# Approximate values from a learned model for possibly hypothetical materials

When rhombohedral La₄PdAgIr₂ [#166] is calculated with ML-r2SCAN, the interband part of Im ε(ω) at a photon energy of 1 eV is 19.6.
When tetragonal NiGe₃₅Si₄ [#82] is calculated with ML-r2SCAN, the magnitude of the spin polarization at the Fermi level is 4.7 %.
We ran ML-r²SCAN shifted to the HSE06 gap on trigonal Ba₃SnTa₂O₉ [#164] and found that its ordinary-ray index of refraction at a wavelength of 589 nm is 2.30.
When triclinic FeGaO₂ [#2] is calculated with ML-r2SCAN, the magnetization M is 0.000 μ_B/atom.